YSc(CoO3)2 (space group R-3) (at a temperature of 300 K) was studied in ML-r2SCAN, where its median phonon group velocity (heat-carrying modes) equals 3.93 km s⁻¹.
LaMn4As2 (space group P42/mnm) was studied in ML-r2SCAN, where its ρλ figure of merit along the worst transport axis equals 45.3 ×10⁻¹⁶ Ω m².
Within ML-r2SCAN, Zr4BN3 (space group Pm-3m) is found to have a density of states at the Fermi energy of 0.275 per eV per atom.
Rb4BaF6 (space group R-3c) was studied in ML-r2SCAN+rVV10, where its energy of cohesion equals 4.19 eV/atom.
Within ML-r2SCAN, HfZr2SnSO10 (space group Pna21) is found to have a reflectance in the transparent region below the gap of 0.117.
SeRu2Co (space group P4/mmm) was studied in ML-r2SCAN, where its ε2 at 633 nm equals 31.1.
Within ML-r2SCAN, Cr5Sn3S (space group P63/mcm) is found to have a longitudinal wave speed cL of 4.34 km s⁻¹.
Within ML-r2SCAN, Cd2SnSiP4 (space group I-4) is found to have an electronic dipole polarizability of 33.6 Å³ per formula unit.